These calculated values have been blurred a little, so none is exact

At the approximate HSE06 level, Au on Si's site next to interstitial Na in diamond cubic Si (space group Fd-3m) shows a binding energy (positive if they attract) (Au_Si(-1) + Na_i(+1) + 2 e⁻ → Au_Si–Na_i(-2)) of 1.43 eV.
According to approximate HSE06, the Ta–Y complex (Ta_Hf–Y_Zr) in monoclinic HZO (space group Pc, #7) (an ordered alloy) (remark: some electrons of Ta_Hf–Y_Zr(-5) may be the host's own; Ta_Hf–Y_Zr(-5) may not be converged; some electrons of Ta_Hf(-4) may be the host's own) has a binding energy (positive if they attract) (Ta_Hf(-4) + Y_Zr(-1) → Ta_Hf–Y_Zr(-5)) of -0.26 eV.
At the approximate r2SCAN level, Mn migration by the interstitial mechanism in Y2O3 (space group Ia-3) (bixbyite, charge +3, unpaired electrons: 4) (remark: r2SCAN's barrier changed by -0.33 eV from the smaller supercell to the larger, so it may not be converged in the cell's size) shows a migration barrier (in all three dimensions) of 1 eV.
According to approximate r2SCAN, V_N-mediated As_N diffusion in wurtzite aluminum nitride (space group P6_3mc, #186) (q = +1) has a migration barrier (within the (0 0 1) plane) of 5.38 eV.
According to approximate HSE06, the Nb–Sn complex (Nb_Hf–Sn_Hf) in m-hafnia has a binding energy (positive if they attract) (Nb_Hf(0) + Sn_Hf(0) → Nb_Hf–Sn_Hf(0)) of 0.26 eV.
According to approximate HSE06, the Hf–vacancy complex (Hf_Ge–V_Ge) in α-quartz germania (space group P3_121, #152) (remark: v_Ge can rearrange into a lower defect) has a binding energy (positive if they attract) (Fermi level at mid-gap) of 2.18 eV.
At the approximate HSE06 level, the Nb–vacancy complex (Nb_Ti–V_Ti) in rutile titanium dioxide (space group P4_2/mnm, #136) (remark: sensitive to the host's soft mode; the host may rearrange around Nb_Ti–v_Ti(0); the host may rearrange around v_Ti(0)) shows a binding energy (positive if they attract) (between neutral defects) of 1.98 eV.
At the approximate r2SCAN level, Au interstitial migration in zinc blende indium phosphide (space group F-43m, #216) (q = +1) shows a migration barrier (in all three dimensions) of 0.61 eV.
According to approximate HSE06, Hf on La's site next to Sr on La's site in hexagonal La2O3 (space group P-3m1) (remark: the host may rearrange around Sr_La(+1)) has a binding energy (positive if they attract) (Fermi level at the host's own trapped hole's level) of 0.18 eV.
At the approximate HSE06 level, the Al–vacancy complex (Al_Mg–V_O) in B1 magnesium oxide shows a transition level below conduction band (+3/+2) of 3.93 eV.
According to approximate HSE06, the C–H complex (C_As–H_i) in CuAu-type As2GaIn (an ordered alloy) has a binding energy (positive if they attract) (Fermi level at mid-gap) of 1.28 eV.
At the approximate HSE06 level, the vacancy–H complex (V_Ga–H_i) in zinc blende gallium arsenide (remark: v_Ga–H_i can rearrange into a lower defect; v_Ga can rearrange into a lower defect) shows a binding energy (positive if they attract) (Fermi level at mid-gap) of 1.68 eV.
At the approximate HSE06 level, Si on B's site next to a vacancy of B in h-BN (space group P63/mmc) (remark: v_B can rearrange into a lower defect) shows a binding energy (positive if they attract) (Si_B(0) + v_B(-2) → Si_B–v_B(-2)) of 2.57 eV.
According to approximate r2SCAN, Sb migration by the vacancy mechanism in SiC (space group P63mc) (4H, on Si's site, paired with a vacancy of Si, charge -2, unpaired electrons: 1) has a migration barrier (at least along [1 2 0]) of 2.82 eV.
At the approximate HSE06 level, Zn on Ga's site next to a vacancy of Ga in InGaZnO4 (space group P2/m) (an ordered alloy) (remark: Zn_Ga–v_Ga(-4) may not be converged) shows a transition level above valence band (-3/-4) of 2.03 eV.
At the approximate HSE06 level, a vacancy of Ca next to interstitial H in CaF2 (space group Fm-3m) shows a binding energy (positive if they attract) (v_Ca(-1) + H_i(+1) → v_Ca–H_i(0)) of 1.94 eV.
According to approximate HSE06, the Hf–Y complex (Hf_Al–Y_Al) in corundum (aluminum oxide) has a binding energy (positive if they attract) (Fermi level at mid-gap) of 0.51 eV.
At the approximate HSE06 level, the vacancy–vacancy complex (V_Mo–V_S) in 2H-molybdenum disulphide (space group P6_3/mmc, #194) (remark: v_Mo–v_S(-3) may not be converged) shows a transition level above valence band (-2/-3) of 1.8 eV.
At the approximate HSE06 level, Sc incorporated on the Zr sublattice (Sc_Zr) in monoclinic zirconium dioxide shows a transition level above valence band (0/-1) of 0.5 eV.
At the approximate r2SCAN level, Na migration by the interstitial mechanism in Si2N2O (space group Cmc21) (orthorhombic, charge +1) shows a migration barrier (along [0 0 1]) of 0.25 eV.
At the approximate HSE06 level, V_Zn-mediated Cu_Zn diffusion in zinc blende ZnSe (space group F-43m, #216) (q = -3) (remark: The guest and the vacancy have formal charges of one sign, so they may repel, and be kept together only by the definition) shows a migration barrier (in all three dimensions) of 1.24 eV.
According to approximate r2SCAN, V_C-mediated In_C diffusion in diamond-cubic carbon (space group Fd-3m, #227) (q = +1) (remark: At the highest saddle the closed shell isn't the lowest electronic state) has a migration barrier (in all three dimensions) of 10.76 eV.
According to approximate HSE06, the Ca–In complex (Ca_Ga–In_Ga) in alpha-gallium nitride has a transition level above valence band (0/-1) of 0.62 eV.
At the approximate HSE06 level, the vacancy–H complex (V_W–H_i) in 2H-tungsten disulfide shows a transition level above valence band (-1/-2) of 1.4 eV.